Formula; Space group; System; Method; Remark; Result
TiMnSn; Pnma; (101) slab; ML-DFT (r2SCAN); -; work function 4.18 eV
NiP3 on β-Ga2O3(-201); -; -; ML-r2SCAN with HSE06 band edges; this method failed a lab check; electron barrier 0.55 eV